Machine-learning estimates, not calculations

When As migration by the interstitial mechanism in ZrO2 (space group P21/c) (monoclinic, charge +1) is calculated with estimated r2SCAN meta-GGA, the migration barrier is 2.77 eV.
When Zr interstitial migration in SZn (space group F-43m, #216) (zinc-blende, doubly positive) is calculated with ML-estimated r2SCAN meta-GGA, the migration barrier is 1.3 eV.
We ran ML-r2SCAN meta-GGA on Ta migration by the interstitial mechanism in GaAs (space group F-43m) (zinc-blende, charge +1) and found that its migration barrier is 1.55 eV.
We ran estimated HSE06 hybrid DFT on V_{Se}-mediated C_{Se} diffusion in SeZn (space group F-43m, #216) (zinc-blende, doubly negative) and found that its migration barrier is 2.36 eV.
We ran ML-estimated r2SCAN meta-GGA on W interstitial migration in CdTe (space group F-43m, #216) (zinc-blende, net charge 0) and found that its migration barrier is 0.92 eV.
We ran ML-estimated r2SCAN meta-GGA on V_{Rh}-mediated Ba_{Rh} diffusion in Rh (space group Fm-3m, #225) (fcc) and found that its migration barrier is 2.31 eV.
When V_{Ge}-mediated Se_{Ge} diffusion in Ge (space group Fd-3m, #227) (diamond-cubic, net charge 0) is calculated with ML-r2SCAN meta-GGA, the migration barrier is 1.38 eV.
We ran ML-HSE06 hybrid DFT on W interstitial migration in AlAs (space group F-43m, #216) (zinc-blende, net charge +4) and found that its migration barrier is 2.03 eV.